Estimated by a model fitted to DFT

We ran ML-predicted HSE06 on an interstitial Fe atom adjacent to an extra Cl atom between lattice sites in silicon and found that its fixed-charge binding energy for Cl_i(+1) + Fe_i(0) → Cl_i–Fe_i(+1) is 0.61 eV.